Approximate values: calculated results with some random noise added.

Checked the approximate HSE06 solute energy relative to the main interface site (substituted for Ge, second atomic layer on the Si0.75Ge0.25 side) for N in place of Ge or Si at the interface of Si0.75Ge0.25 on Si(110) (1.19×10¹⁴ per cm²) (remark: another sort of site lies lower; the alloy is an ordered stand-in) and got 0.00 eV.
Result for substitutional B on the Al, Ga or In site at the In0.5Al0.5As/In0.5Ga0.5As(001) heterointerface (1.44×10¹⁴ per cm²), approximate HSE06 level, solute energy relative to the main interface site (substituted for Ga, second atomic layer on the In0.5Ga0.5As side): about 0.1 eV.
Estimated energy for Ge-site substitution in the second atomic layer of Ge with respect to the main interfacial site for Mg_Ge or Mg_Si at the Si0.5Ge0.5/Ge(001) heterointerface (1.55×10¹⁴ per cm²) (remark: the alloy is an ordered stand-in) (approximate HSE06): 0.0 eV.
Method: approximate r2SCAN; property: total energy with the impurity replacing Si in the first atomic layer of Si0.5Ge0.5 minus that with it at the main interface site; structure: an interfacial Be_Ge or Be_Si defect in the Si0.5Ge0.5/Si(001) heterostructure (1.69×10¹⁴ per cm²) (remark: the alloy is an ordered stand-in); value: about 0.13 eV.
The table lists the approximate r2SCAN relative energy of the interface interstitial (main interface site as zero) for Li_i at the GaP/Si(001) heterointerface (1.69×10¹⁴ per cm²) as -0.03 eV.
Here the energy to move the dopant from the main interface site to the Ga site in the third atomic layer of GaN for Sn incorporated on Al or Ga sites at the AlN/GaN(0001) heterojunction interface (2.85×10¹⁴ per cm²) is given by approximate r2SCAN as about 0.0 eV.
In this work, the solute energy relative to the main interface site (substituted for N, second atomic layer on the GaN side) for Bi in place of N at the interface of Al0.25Ga0.75N on GaN(0001) (2.85×10¹⁴ per cm²) at the approximate r2SCAN level is 0.03 eV.
Method: approximate r2SCAN; property: total energy with the impurity replacing Ge in the first atomic layer of Si0.5Ge0.5 minus that with it at the main interface site; structure: an interfacial N_Ge or N_Si defect in the Si0.5Ge0.5/Si(001) heterostructure (1.69×10¹⁴ per cm²) (remark: another sort of site lies lower; the alloy is an ordered stand-in); value: about 0.1 eV.
Approximate HSE06 | the Ge/Si(001) heterojunction with C on an interfacial Ge or Si site (1.69×10¹⁴ per cm²) | ΔE (substituting for Si in Si atomic layer 3, relative to the main interface site) | about 0.03 eV
The relative energy when substituting for Si in the bulk-like region of Si (main interface site = 0) for In in place of Ge or Si at the interface of Si0.5Ge0.5 on Si(001) (1.69×10¹⁴ per cm²) (remark: the alloy is an ordered stand-in), according to approximate r2SCAN, is about 0.2 eV.
Applied to the Cl interstitial at the interface between Ge and the Si(111) substrate (1.95×10¹⁴ per cm²) (remark: another sort of site lies lower), approximate HSE06 gives the energy difference, interstitial in the Si interior minus principal interface site as 0.3 eV.
For Sb_N at the Al0.25Ga0.75N/GaN(0001) interface (2.85×10¹⁴ per cm²), approximate r2SCAN gives the energy difference ΔE (N site in the bulk-like region of Al0.25Ga0.75N minus main interfacial site) as 0.4 eV.
Property: relative energy when substituting for Ge in the bulk-like region of Ge (main interface site = 0); system: N in place of Ge or Si at the interface of Ge on Si(111) (1.95×10¹⁴ per cm²) (remark: another sort of site lies lower); approximate r2SCAN value: about 0.55 eV.
The approximate HSE06 functional places the relative energy when substituting for Ge in the bulk-like region of Ge (main interface site = 0) for the GaAs/Ge(110) heterojunction with Sb replacing an interfacial Ge atom (1.46×10¹⁴ per cm²) at 0.1 eV.
